Surrogate-model predictions

cubic Cu3TaS4(100) on top of tetragonal AlInP2(001) [zincblende (100)] by surrogate r²SCAN+rVV10 -> work per unit area to separate the interface into two free surfaces 1.22 J m⁻²
cubic TiTc(100) on top of tetragonal HfSiS(001) by surrogate r²SCAN+rVV10 -> work per unit area to separate the interface into two free surfaces 2.19 J m⁻²
cubic Ca(100) on top of TaN(11-20) (P-6m2) by surrogate r²SCAN+rVV10 -> work per unit area to separate the interface into two free surfaces 2.24 J m⁻²
cubic Pd(100) on top of cubic NaI(100) by surrogate r²SCAN+rVV10 (remark: this method failed a lab check: work of separation) -> work per unit area to separate the interface into two free surfaces 0.92 J m⁻²
tetragonal AgGaS2(110) on top of rhombohedral KErS2(10-11) by surrogate r²SCAN+rVV10 -> work per unit area to separate the interface into two free surfaces 0.5 J m⁻²
tetragonal Nb3Si2(100) on top of orthorhombic YGe(111) by surrogate r²SCAN+rVV10 -> work per unit area to separate the interface into two free surfaces 2.64 J m⁻²
orthorhombic GdGaO3(100) on top of monoclinic PbTi3O7(100) by surrogate r²SCAN+rVV10 -> work per unit area to separate the interface into two free surfaces 1.68 J m⁻²
P63/mmc Ti2InN(0001) on P42/mnm RuO2(100) by surrogate r²SCAN+rVV10 -> work per unit area to separate the interface into two free surfaces 5.56 J m⁻²
trigonal Ac2O3(0001) on top of tetragonal AgYTe2(101) by surrogate r²SCAN+rVV10 -> work per unit area to separate the interface into two free surfaces 1.16 J m⁻²
orthorhombic SrCaSn(100) on top of tetragonal RbAlF4(100) by surrogate r²SCAN+rVV10 -> work per unit area to separate the interface into two free surfaces 0.52 J m⁻²
tetragonal In(001) on top of hexagonal CdSe(11-20) by surrogate r²SCAN+rVV10 (remark: this method failed a lab check: work of separation) -> work per unit area to separate the interface into two free surfaces 0.49 J m⁻²
hexagonal Be(0001) on top of cubic ScAl3(110) by surrogate r²SCAN+rVV10 -> work per unit area to separate the interface into two free surfaces 2.41 J m⁻²
hexagonal NbAu2(10-10) on top of orthorhombic HfSi2(021) by surrogate r²SCAN+rVV10 -> work per unit area to separate the interface into two free surfaces 3.63 J m⁻²
hexagonal MnSb(10-10) on top of orthorhombic BaZnOS(010) by surrogate r²SCAN+rVV10 (remark: this method failed a lab check: work of separation) -> work per unit area to separate the interface into two free surfaces 0.47 J m⁻²
Tl(0001)–RhSi(110) interface by surrogate r²SCAN+rVV10 (remark: this method has passed no lab check, and failed one on pairs that react) -> reversible work per unit area to separate the interface into two free surfaces 1.39 J m⁻²
orthorhombic Zr2Se(010) on top of rhombohedral LiPb(10-11) by surrogate r²SCAN+rVV10 -> work per unit area to separate the interface into two free surfaces 1.69 J m⁻²